crystal & functional & rigid work of separation [J/m²] \\
\hline
single-layer bismuth telluride contacted by bismuth (01-12) & ML-r2SCAN+rVV10 & 0.35 \\
single-layer gallium selenide contacted by bismuth (01-12) & ML-r2SCAN+rVV10 & 0.28 \\
single-layer WSSe (S side down) contacted by aluminum (111) & ML-r2SCAN+rVV10 & 0.39 \\
single-layer MoSi2N4 contacted by thallium (10-10) & ML-r2SCAN+rVV10 & 0.30 \\
single-layer hafnium disulfide contacted by ruthenium aluminide (110) & ML-r2SCAN+rVV10 & 1.61 \\
monolayer WS2 on Ag(111) & ML-r2SCAN+rVV10 & 0.63 \\
monolayer Sb2Te3 on Re(0001) & ML-r2SCAN+rVV10 & 1.78 \\
monolayer GaSe on TiN(100) & ML-r2SCAN+rVV10 & 0.59 \\